Estimates for ideal, clean interfaces

tetragonal Ta2Si (211) deposited on tetragonal InGaSb2 (100) [zincblende (110)] | ML-estimated r2SCAN+rVV10 (remark: this method failed a lab check: work of separation) | work of separation: 2 J/m²
rhombohedral RbTmO2 (0001) deposited on triclinic CaGe2O5 (10-1) | ML-estimated r2SCAN+rVV10 | work of separation: 0.5 J/m²
orthorhombic Zr2Se (010) deposited on tetragonal LuVO4 (100) | ML-estimated r2SCAN+rVV10 (remark: this method failed a lab check: work of separation) | work of separation: 1.9 J/m²
F-43m AlP(110) on C2/c ZnSiO3(110) | ML-estimated r2SCAN+rVV10 | work of separation: 0.9 J/m²
bcc W (111) deposited on cubic Nb3Sn (111) | ML-estimated r2SCAN+rVV10 | work of separation: 5.9 J/m²
orthorhombic CoB (001) deposited on cubic PdCu3 (100) | ML-estimated r2SCAN+rVV10 | work of separation: 3.8 J/m²
half-Heusler VFeSb (110) deposited on trirutile Bi2MgO6 (110) | ML-estimated r2SCAN+rVV10 | work of separation: 4.8 J/m²
cubic LaPb3 (100) deposited on hexagonal Mg (0001) | ML-estimated r2SCAN+rVV10 | work of separation: 1.2 J/m²
TaN (10-10) (P-6m2) deposited on orthorhombic V2B3 (111) | ML-estimated r2SCAN+rVV10 | work of separation: 2.4 J/m²
P63/mmc BaAgP(0001) on F-43m GaSb(111)A | ML-estimated r2SCAN+rVV10 | work of separation: 1 J/m²
tetragonal Ir3Si (001) deposited on AlB2-type YSi2 (10-10) | ML-estimated r2SCAN+rVV10 | work of separation: 4.4 J/m²
hexagonal MoC (10-10) deposited on hexagonal ScTe (10-11) | ML-estimated r2SCAN+rVV10 | work of separation: 3.1 J/m²
hexagonal V2AlC (0001) deposited on cubic GaSb (111)B | ML-estimated r2SCAN+rVV10 (remark: this method failed a lab check: work of separation) | work of separation: 3.4 J/m²
monoclinic ScAl3N4 (010) [wurtzite (11-20)] deposited on orthorhombic FeP2 (010) | ML-estimated r2SCAN+rVV10 | work of separation: 2 J/m²
monoclinic TaAs2 (20-1) deposited on cubic NaCl (100) | ML-estimated r2SCAN+rVV10 (remark: this method failed a lab check: work of separation) | work of separation: 0.3 J/m²
hexagonal NbN (10-10) deposited on tetragonal MoSi2 (001) | ML-estimated r2SCAN+rVV10 | work of separation: 2 J/m²